Estimated by a model fitted to DFT

ML-estimated HSE06 predicts that the F interstitial with one Te atom in place of a host O atom as its nearest neighbour in monoclinic HfO2 (P21/c) (remark: shallow levels aren't counted) has a +6/+5 level, VBM-referenced of 0.2 eV.
ML-predicted HSE06 predicts that the Cu_C-Mn_i complex in 4H-SiC (remark: shallow levels aren't counted) has a transition level above valence band (+2/+1) of 0.78 eV.
estimated HSE06 predicts that the Sc_Al-Na_i complex in wurtzite AlN (P63mc) has a binding energy with the Fermi level at mid-gap of 0.17 eV.
estimated HSE06 predicts that the V_Ga defect next to an interstitial O atom in monoclinic Ga2O3 has a pair binding energy (v_Ga(-3) + O_i(0) → v_Ga–O_i(-3)) of 0.78 eV.
estimated r2SCAN gives interstitial W in the 0 charge state in ZrO2 (monoclinic) a rate-limiting migration barrier of 2.78 eV.